Q: What does ML-r2SCAN, quasi-harmonic to first order give for monoclinic TlNbO$_4$ (space group No. 12)?
A: The mean linear thermal expansion coefficient at room temperature from r2SCAN is 3.4 ppm/°C.

Q: What does ML-DFT-r2SCAN give for RuRh2Au (space group P-3m1)?
A: The average linear thermal expansion coefficient at room temperature is 10.3 ppm/°C.

Q: What does ML-r2SCAN, quasi-harmonic to first order give for tetragonal zinc aluminate (space group No. 82)?
A: The mean linear thermal expansion coefficient at room temperature from r2SCAN is 2.5 ppm/°C.

Q: What does ML-r2SCAN, quasi-harmonic to first order give for monoclinic FeNiPd$_4$ (space group No. 12)?
A: The mean linear thermal expansion coefficient at room temperature from r2SCAN is 12.7 ppm/°C.

Q: What does ML-r2SCAN, quasi-harmonic to first order give for tetragonal Sr$_2$PdAg$_3$In$_4$ (space group No. 115)?
A: The mean linear thermal expansion coefficient at room temperature from r2SCAN is 17.5 ppm/°C.

Task: estimate the ML-r2SCAN+rVV10 result for cubic CdBe$_3$S$_4$ (space group No. 215).
Answer: average linear thermal expansion coefficient at room temperature 6.8 ppm/°C

Task: estimate the ML-r2SCAN+U result for cubic Al$_4$Bi$_6$S$_6$O$_9$ (space group No. 206).
Answer: average linear thermal expansion coefficient at room temperature 9.7 ppm/°C

Task: estimate the ML-r2SCAN, quasi-harmonic to first order result for monoclinic Li$_3$Na$_2$F$_4$ (space group No. 12).
Answer: mean linear thermal expansion coefficient at room temperature from r2SCAN 33.2 ppm/°C

Task: estimate the ML-DFT-r2SCAN result for tetragonal TmZrSb (space group No. 139).
Answer: average linear thermal expansion coefficient at room temperature 9.6 ppm/°C

Q: What does ML-DFT-r2SCAN give for orthorhombic YbAl$_3$AmO$_7$ (space group No. 35)?
A: The average linear thermal expansion coefficient at room temperature is 7.2 ppm/°C.

Q: What does ML-r2SCAN, quasi-harmonic to first order give for hexagonal Hf$_2$TiN (space group No. 194)?
A: The mean linear thermal expansion coefficient at room temperature from r2SCAN is 6.5 ppm/°C.

Task: estimate the ML-r2SCAN, quasi-harmonic to first order result for tetragonal Nb$_4$ScSi (space group No. 97).
Answer: mean linear thermal expansion coefficient at room temperature from r2SCAN 6.8 ppm/°C

Task: estimate the ML-DFT-r2SCAN result for GdFeO3-type BiRhO$_3$.
Answer: average linear thermal expansion coefficient at room temperature 7.6 ppm/°C

Q: What does ML-r2SCAN+rVV10, quasi-harmonic to first order give for rhombohedral Sr$_3$La$_3$Y$_4$ (space group No. 148)?
A: The mean linear thermal expansion coefficient at room temperature from r2SCAN is 13.0 ppm/°C.

Q: What does ML-DFT-r2SCAN give for hexagonal Sn$_6$Bi$_3$BO$_{18}$ (space group No. 176)?
A: The average linear thermal expansion coefficient at room temperature is 4.8 ppm/°C.

Task: estimate the ML-DFT-r2SCAN result for YAlN2 (space group Pmc21).
Answer: average linear thermal expansion coefficient at room temperature 4.9 ppm/°C

Task: estimate the ML-r2SCAN, quasi-harmonic to first order result for rhombohedral thorium(IV) nitride (space group No. 166).
Answer: mean linear thermal expansion coefficient at room temperature from r2SCAN 8.4 ppm/°C

Task: estimate the ML-DFT-r2SCAN result for hexagonal Gd$_5$Sn$_3$B (space group No. 193).
Answer: average linear thermal expansion coefficient at room temperature 11.3 ppm/°C

Task: estimate the ML-DFT-r2SCAN result for cubic Cr$_{21}$Ga$_2$B$_6$ (space group No. 225).
Answer: average linear thermal expansion coefficient at room temperature 10.6 ppm/°C

Q: What does ML-DFT-r2SCAN give for cubic Sc$_3$Ta$_2$ReC$_4$ (space group No. 204)?
A: The average linear thermal expansion coefficient at room temperature is 5.4 ppm/°C.

Q: What does ML-r2SCAN, quasi-harmonic to first order give for orthorhombic bismuth arsenate (space group No. 23)?
A: The mean linear thermal expansion coefficient at room temperature from r2SCAN is 10.6 ppm/°C.

Q: What does ML-DFT-r2SCAN give for tetragonal ordered Al$_{0.25}$Ga$_{0.75}$Fe$_3$O$_6$ (space group No. 114)?
A: The average linear thermal expansion coefficient at room temperature is 5.9 ppm/°C.

Q: What does ML-DFT-r2SCAN give for monoclinic BeZn$_3$ (space group No. 12)?
A: The average linear thermal expansion coefficient at room temperature is 21.4 ppm/°C.

Task: estimate the ML-DFT-r2SCAN result for Zr2NbAg4Ge9 (space group Pmmm).
Answer: average linear thermal expansion coefficient at room temperature 14.0 ppm/°C